Calculated results with some random noise added

Compound	Space group	System	Functional	Remark	Result
bulk 2H-WSe2	No. 194	interstitial bromine (Br(i)) diffusion, q=+1	approximate r2SCAN meta-GGA	-	migration barrier (within the (0 0 1) plane) 0.26 eV
ordered Hf0.5Zr0.5O2	No. 7	(La(Hf) + Ti(Hf)) complex, atomically ordered alloy	approximate HSE06 hybrid DFT	the host may rearrange around La_Hf–Ti_Hf(+1); the host may rearrange around La_Hf–Ti_Hf(+2)	transition level above valence band (+2/+1) 0.6 eV
rutile GeO2	No. 136	interstitial beryllium (Be(i)) diffusion, q=+2	approximate r2SCAN meta-GGA	-	migration barrier (along [0 0 1]) 0.59 eV
α-Al2O3	-	(Ge(Al) + H(i)) complex	approximate HSE06 hybrid DFT	-	transition level above valence band (+2/0) 4.46 eV
HfO2	No. 29	(N(O) + Ti(Hf)) complex	approximate HSE06 hybrid DFT	the host may rearrange around N_O–Ti_Hf(+5)	transition level above valence band (+5/+3) 1.03 eV
4H-SiC	No. 186	(Cl(C) + Ti(Si)) complex	approximate HSE06 hybrid DFT	-	transition level above valence band (+2/+1) 2.45 eV
α-quartz SiO2	-	(Hf(Si) + F(i)) complex	approximate HSE06 hybrid DFT	the host may rearrange around Hf_Si–F_i(0); Hf_Si–F_i can rearrange into a lower defect; F_i can rearrange into a lower defect	binding energy (positive if they attract) (Hf_Si(0) + F_i(0) → Hf_Si–F_i(0)) 0.75 eV
rock-salt MgO	-	(B(Mg) + v(Mg)) complex	approximate HSE06 hybrid DFT	-	binding energy (positive if they attract) (B_Mg(+1) + v_Mg(-2) → B_Mg–v_Mg(-1)) 1.7 eV
wurtzite GaN	P63mc	Ge on Ga's site next to a vacancy of Ga	approximate HSE06 hybrid DFT	-	binding energy (positive if they attract) (Ge_Ga(+1) + v_Ga(0) → Ge_Ga–v_Ga(+1)) 0.35 eV
monoclinic ZrO2	-	(Ga(Zr) + Hf(Zr)) complex	approximate HSE06 hybrid DFT	-	binding energy (positive if they attract) (between neutral defects) -0.1 eV
cubic BN	-	(C(B) + v(B)) complex	approximate HSE06 hybrid DFT	-	binding energy (positive if they attract) (between neutral defects) 4.08 eV
diamond cubic Si	-	(S(Si) + Zn(Si)) complex	approximate HSE06 hybrid DFT	-	transition level above valence band (+1/0) -0.34 eV
β-Ga2O3	C2/m	Li on Ga's site next to S on O's site	approximate HSE06 hybrid DFT	-	binding energy (positive if they attract) (Li_Ga(-2) + S_O(+2) → Li_Ga–S_O(0)) 2.27 eV
antiferrodistortive TiSrO3	-	(Na(Sr) + H(i)) complex	approximate HSE06 hybrid DFT	sensitive to the host's soft mode; the perfect host can distort, which the reference lacks	binding energy (positive if they attract) (Na_Sr(-1) + H_i(+1) → Na_Sr–H_i(0)) 0.7 eV
NiSi	Pnma	He migration by the interstitial mechanism, orthorhombic	approximate r2SCAN meta-GGA	-	migration barrier (along [0 1 0]) 0.53 eV
wurtzite AlN	-	(Si(Al) + v(Al)) complex	approximate HSE06 hybrid DFT	v_Al can rearrange into a lower defect	binding energy (positive if they attract) (Si_Al(+1) + v_Al(0) → Si_Al–v_Al(+1)) 0.34 eV
bixbyite In2O3	No. 206	(Ti(In) + O(i)) complex	approximate HSE06 hybrid DFT	-	binding energy (positive if they attract) (Ti_In(+1) + O_i(+1) → Ti_In–O_i(+2)) 0.7 eV
BeO	P63mc	Co migration by the interstitial mechanism, wurtzite, charge +1, unpaired electrons: 2	approximate r2SCAN meta-GGA	-	migration barrier (within the (0 0 1) plane) 1.21 eV
rutile SnO2	P42/mnm	N on O's site next to Sb on Sn's site	approximate HSE06 hybrid DFT	-	binding energy (positive if they attract) (N_O(0) + Sb_Sn(+1) → N_O–Sb_Sn(+1)) 0.26 eV
diamond (C)	-	(Be(C) + v(C)) complex	approximate HSE06 hybrid DFT	-	transition level above valence band (-1/-2) 2.52 eV
tetragonal SnO	No. 129	interstitial silver (Ag(i)) diffusion, q=+1	approximate HSE06 hybrid DFT	-	migration barrier (within the (0 0 1) plane) 0.17 eV